Surrogate-model predictions

Within ML-predicted HSE, Ca on W's site next to Se on S's site in 2H-WS2 (space group P63/mmc) (remark: shallow levels aren't counted) is found to have a transition level below conduction band (0/-1) of 1.15 eV. Ga on In's site next to La on In's site in bixbyite In2O3 (space group Ia-3) was studied in ML-HSE (remark: shallow levels aren't counted), where its transition level above valence band (+1/0) equals 0.6 eV. Nb_{Ca}-v_{Ca} in fluorite calcium fluoride was studied in estimated HSE, where its binding energy (positive if they attract) (Nb_Ca(+2) + v_Ca(-2) → Nb_Ca–v_Ca(0)) equals 1.69 eV. Fe_{Al}-Na_{La} in rhombohedral perovskite lanthanum aluminate was studied in ML-predicted HSE, where its binding energy (positive if they attract) (Fermi level at the conduction band's bottom) equals -0.24 eV. Within estimated HSE, Ge_{Sn}-Mn_{Sn} in alpha-tin monoxide is found to have a binding energy (positive if they attract) (Ge_Sn(0) + Mn_Sn(0) → Ge_Sn–Mn_Sn(0)) of 0.01 eV. Within ML-r²SCAN, the Te–vacancy pair moving on the Ni sublattice in cubic nickel disilicide (NiSi₂) (space group No. 225) (fluorite-type) is found to have a migration barrier of 3.29 eV. Al on Si's site next to In on Si's site in HfSiO4 (space group I41/amd) was studied in ML-estimated HSE, where its binding energy (positive if they attract) (Al_Si(-1) + In_Si(0) → Al_Si–In_Si(-1)) equals 0.18 eV. Al on B's site next to interstitial Cr in BN (space group F-43m) was studied in estimated HSE, where its binding energy (positive if they attract) (Al_B(0) + Cr_i(0) → Al_B–Cr_i(0)) equals 0.6 eV.